Estimates for ideal, clean interfaces

Crystal; Functional; Remark; Result
I4/mcm Mo5Ge3(110) on P63/mmc Pm(0001); surrogate r2SCAN+rVV10; -; ideal work of separation (W_sep) 3.11 J/m²
CoAl (100)/CaSe (100) interface; surrogate r2SCAN+rVV10; this method failed a lab check: work of separation; ideal work of separation (W_sep) 2.09 J/m²
SiO2 (110) [I-42d]/GeAsSe (001) interface; surrogate r2SCAN+rVV10; -; ideal work of separation (W_sep) 0.14 J/m²
RuAl (110)/TaSi2 (0001) (C40 type) interface; surrogate r2SCAN+rVV10; this method has passed no lab check, and failed one on pairs that react; separation work 4.86 J/m²
Pnna SnWO4(010) on Cmcm Ta3N5(001); surrogate r2SCAN+rVV10; -; ideal work of separation (W_sep) 1.19 J/m²
V2C (110)/NaH (100) interface; surrogate r2SCAN+rVV10; this method failed a lab check: work of separation; ideal work of separation (W_sep) 1.13 J/m²
Ti2InN (0001)/Y5Ge3 (0001) interface; surrogate r2SCAN+rVV10; -; ideal work of separation (W_sep) 3.03 J/m²
CuS (0001)/AlF3 (10-11) interface; surrogate r2SCAN+rVV10; this method failed a lab check: work of separation; ideal work of separation (W_sep) 0.4 J/m²
Nb6C5 (110)/MnSb (10-10) interface; surrogate r2SCAN+rVV10; -; ideal work of separation (W_sep) 2.32 J/m²
Pm-3n V3Ge(100) on P-3m1 HfSe2(0001); surrogate r2SCAN+rVV10; this method failed a lab check: work of separation; ideal work of separation (W_sep) 1.41 J/m²
Mo3Ge (100)/Mo5Si3 (100) interface; surrogate r2SCAN+rVV10; -; ideal work of separation (W_sep) 4.45 J/m²
Li2S (111)/hexagonal MoTe2 (0001) interface; surrogate r2SCAN+rVV10; -; ideal work of separation (W_sep) 0.29 J/m²
Pbam Ru5Si3(110) on P63/mcm Hf5Si3(10-10); surrogate r2SCAN+rVV10; -; ideal work of separation (W_sep) 4.9 J/m²
Ru (0001)/LiCl (100) interface; surrogate r2SCAN+rVV10; this method failed a lab check: work of separation; ideal work of separation (W_sep) 0.52 J/m²
RuAl (110)/TaN-terminated TaN (11−21) (ε-TaN structure) interface; surrogate r2SCAN+rVV10; this method has passed no lab check, and failed one on pairs that react; separation work 3.38 J/m²
KMgF3 (100)/NaLuS2 (10-14) interface; surrogate r2SCAN+rVV10; -; ideal work of separation (W_sep) 0.84 J/m²